Approximate values from a learned model for materials that may not exist (not calculations).

formula  symmetry  case  theory  remark  result
orthorhombic CrSBr(001)/orthorhombic BaCl₂(001)  -  -  ML-r2SCAN+rVV10 with HSE06 band edges  -  valence offset (film less substrate) 0.1 eV
MgP2  Cmc21  P vacancy  ML-HSE06 hybrid DFT  further charges may be stable  transition level above valence band (0/-1) 1.3 eV
LaGaO₃/Ba₀.₅Sr₀.₅Hf₀.₇₅Sn₀.₂₅O₃ (substrate: LaScO₃(001))  -  -  an ML model of a dielectric-dependent hybrid with spin–orbit coupling  this method failed a lab check  electron barrier from the first layer into the second 0.7 eV
largely disordered NiZr/amorphous Al₂O₃ gate stack  -  -  ML-r2SCAN meta-GGA  a learned potential made the glass; this method failed a lab check  effective work function 3.6 eV
Ga₀.₉₃₇₅In₀.₀₆₂₅As/In₀.₅Al₀.₅As₀.₁₈₇₅P₀.₈₁₂₅ (substrate: In₀.₁₂₅Al₀.₈₇₅As(001))  -  -  ML-HSE06 with spin–orbit coupling  this method failed a lab check  electron barrier from the first layer into the second 0.4 eV
cubic Ar(100)/cubic Li₂S(111)  -  -  ML-r2SCAN+rVV10 with HSE06 band edges  -  valence offset (film less substrate) -6.1 eV
monoclinic Cu₂MnFeIn₂O₈  P2₁/m  -  ML-r2SCAN+U  -  predicted band gap 0.9 eV
MnIr3Au4  Pmma  -  ML-r2SCAN meta-GGA  -  formation energy 0.0 eV/atom
monoclinic CaMg(TeO₃)₂  C2/c  -  ML-r2SCAN meta-GGA  -  electron effective mass 1.9 m_e
Al2Cu(SeO3)4  P21/c  -  ML-r2SCAN+U  -  formation energy -1.6 eV/atom
orthorhombic Ca₁₅SbP₃I₃Br₁₅  Pmna  (001) slab  ML-r2SCAN+rVV10  -  surface energy 0.2 J/m2
orthorhombic intermetallic Co₁₆Pd₁₅Rh₅  Pmmm  -  ML-r2SCAN meta-GGA  -  shear modulus 75 GPa
cubic intermetallic Mg₃NbCo₈  Im3̄  -  ML-r2SCAN meta-GGA  -  plasma frequency 3.3 eV
Ge₀.₉₆₈₇₅Si₀.₀₃₁₂₅/GaP₀.₁₈₇₅As₀.₈₁₂₅ (substrate: In₀.₈₁₂₅Ga₀.₁₈₇₅As₀.₃₁₂₅P₀.₆₈₇₅(110))  -  -  ML-HSE06 with spin–orbit coupling  this method failed a lab check  electron barrier from the first layer into the second 0.1 eV
a-Ge₄₅S₃₂Se₂₃  -  -  ML-r2SCAN meta-GGA  a learned potential made the glass  static dielectric constant 16
AlN(112̄0) with a Pd(001) overlayer  -  -  ML-r2SCAN+rVV10 with HSE06 band edges  -  electron barrier 3.5 eV
InZrNbO6  P-31c  -  ML-r2SCAN meta-GGA  -  electron effective mass 1.0 m_e
amorphous W58Na42 oxide  -  -  ML-r2SCAN with HSE06's shift  a learned potential made the glass; this method failed a lab check  predicted Tauc gap 4.4 eV
crystalline W₃Zn/amorphous Al₂O₃ gate stack  -  -  ML-r2SCAN meta-GGA  a learned potential made the glass  unrelaxed work of separation 2.4 J/m²
tetragonal intermetallic ThPt₂Cu₂  P4/nmm  -  ML-r2SCAN meta-GGA  -  bulk modulus 160 GPa
monoclinic RbAgHfSeS₂  P2₁/m  temperature: 300  ML-r2SCAN+rVV10  -  mean lattice thermal conductivity with one isotope of each element at 300 K by the Boltzmann equation in r2SCAN 1.3 W/(m K)
monoclinic Tl₃Ba₂US₆ (thallium barium uranium sulfide)  C2/m  (201̄) slab, from the bulk band edges  ML-r2SCAN meta-GGA  -  ionization potential 4.6 eV
tetragonal ScNb₂Al₄Zn₉Cr₂N₂  P4/mmm  (112) slab  ML-r2SCAN meta-GGA  -  work function 4.2 eV
rhombohedral Ba₄Sn₅IF₂₃  R3̄  point defect S_F  ML-r2SCAN with HSE06 band edges  further charges may be stable  transition level above valence band (+1/0) 1.6 eV